Estimated by a model fitted to DFT

formula, space group, system, theory, migration barrier [eV]
rhombohedral yttrium oxyfluoride, "R-3m, no. 166", "W interstitial migration, q = +2", ML-DFT (r2SCAN), 2.04
Co, P63/mmc, "vanadium migration by the vacancy mechanism, hcp, on Co's site, paired with a vacancy of Co", surrogate DFT (r2SCAN), 0.77
zinc-blende indium phosphide, "F-43m, no. 216", "vacancy-assisted diffusion of substitutional Al on In sites, q = -3", surrogate hybrid DFT (HSE06), 2.33
orthorhombic yttrium fluoride, "Pnma, no. 62", "Co interstitial migration, q = 0", ML-predicted DFT (r2SCAN), 0.69
rutile titanium dioxide, "P4_2/mnm, no. 136", "Ni interstitial migration, q = +4", ML-predicted hybrid DFT (HSE06), 1.51
zircon-type hafnium silicate, "I4_1/amd, no. 141", "vanadium interstitial migration, q = +1", ML-predicted DFT (r2SCAN), 0.87
zinc-blende gallium phosphide, "F-43m, no. 216", "Zr interstitial migration, q = +2", estimated DFT (r2SCAN), 1.73
zinc-blende ZnTe, "F-43m, no. 216", "vacancy-assisted diffusion of substitutional As on Te sites, q = +1", estimated DFT (r2SCAN), 1.55
3C-silicon carbide, "F-43m, no. 216", "vacancy-assisted diffusion of substitutional Fe on C sites, q = 0", surrogate hybrid DFT (HSE06), 5.1
diamond-cubic carbon, "Fd-3m, no. 227", "Ru interstitial migration, q = +1", estimated DFT (r2SCAN), 2.03
CaF2, Fm-3m, "As migration by the interstitial mechanism, fluorite-type, charge +3", ML-DFT (r2SCAN), 1.92
zinc-blende aluminum arsenide, "F-43m, no. 216", "vacancy-assisted diffusion of substitutional Cl on As sites, q = -1", surrogate DFT (r2SCAN), 2.78
zinc-blende gallium arsenide, "F-43m, no. 216", "vacancy-assisted diffusion of substitutional Lu on Ga sites, q = -3", ML-DFT (r2SCAN), 2.24
monoclinic hafnium oxide, "P2_1/c, no. 14", "Ru interstitial migration, q = +4", ML-estimated DFT (r2SCAN), 3.01
SiO2, P3221, "B migration by the interstitial mechanism, α-quartz, charge +1", ML-hybrid DFT (HSE06), 1.71
LaAlO3, R-3c, "Pd migration by the interstitial mechanism, rhombohedral, charge +1", ML-DFT (r2SCAN), 1.61
TiN, Fm-3m, "In migration by the vacancy mechanism, rock-salt, on N's site, paired with a vacancy of N", estimated DFT (r2SCAN), 4.61
wurtzite zinc oxide, "P6_3mc, no. 186", "vacancy-assisted diffusion of substitutional Mn on Zn sites, q = 0", ML-DFT (r2SCAN), 1.3
θ-alumina, "C2/m, no. 12", "Co interstitial migration, q = +3", ML-predicted DFT (r2SCAN), 1.38
zinc-blende ZnSe, "F-43m, no. 216", "Pt interstitial migration, q = 0", ML-predicted DFT (r2SCAN), 0.66
hexagonal lanthanum oxide, "P-3m1, no. 164", "I interstitial migration, q = +1", ML-DFT (r2SCAN), 0.88
hexagonal boron nitride, "P6_3/mmc, no. 194", "Cu interstitial migration, q = -1", estimated DFT (r2SCAN), 0.14
hcp ruthenium, "P6_3/mmc, no. 194", vacancy-assisted diffusion of substitutional Sb on Ru sites, ML-estimated DFT (r2SCAN), 2.47
fcc nickel, "Fm-3m, no. 225", vacancy-assisted diffusion of substitutional Pt on Ni sites, ML-estimated DFT (r2SCAN), 1.45
zinc-blende ZnS, "F-43m, no. 216", "Sb interstitial migration, q = 0", ML-DFT (r2SCAN), 0.71
orthorhombic disilicon dinitride oxide, "Cmc2_1, no. 36", "Ru interstitial migration, q = +3", ML-DFT (r2SCAN), 0.95
fcc gold, "Fm-3m, no. 225", vacancy-assisted diffusion of substitutional Nb on Au sites, surrogate DFT (r2SCAN), 0.97
wurtzite beryllium oxide, "P6_3mc, no. 186", "vacancy-assisted diffusion of substitutional Zr on Be sites, q = 0", estimated DFT (r2SCAN), 2.51
WC-type tantalum nitride, "P-6m2, no. 187", vacancy-assisted diffusion of substitutional Ag on N sites, estimated DFT (r2SCAN), 4.34
rutile germanium dioxide, "P4_2/mnm, no. 136", "P interstitial migration, q = +1", ML-DFT (r2SCAN), 1.81
ordered ferroelectric Hf0.5Zr0.5O2, "Pc, no. 7", "Cr interstitial migration, q = +1", surrogate DFT (r2SCAN), 2.14
rock-salt titanium carbide, "Fm-3m, no. 225", vacancy-assisted diffusion of substitutional Be on Ti sites, surrogate DFT (r2SCAN), 4.69